Surrogate-model predictions

When Co on interstitial sites [+3] in CdTe (space group F-43m) (zinc-blende) is calculated with estimated r2SCAN, the migration energy is 0.72 eV.